Surrogate-model predictions

Calculations on Pm-3m BaMoO3(110) on P-43m Cu3TaSe4(110) with ML-estimated r²SCAN+rVV10 (remark: this method failed a lab check: work of separation) yield a work of interfacial separation of 0.95 J/m^2.
With ML-estimated r²SCAN+rVV10, we obtain for a film of TiTe$_2$(0001) (P$\bar{3}$m1) on Er(0001) (P6$_3$/mmc) a work of interfacial separation of 2.05 J/m^2.
With ML-estimated r²SCAN+rVV10, we obtain for K(110) on YB2(10−11) (aluminium diboride structure) (remark: this method has passed no lab check, and failed one on pairs that react) a work of separation (WoS) of 0.77 J/m^2.
With ML-estimated r²SCAN+rVV10, we obtain for a film of MnPd(110) (P4/mmm) on Si(110) (Fd$\bar{3}$m) (remark: this method failed a lab check: work of separation) a work of interfacial separation of 2.98 J/m^2.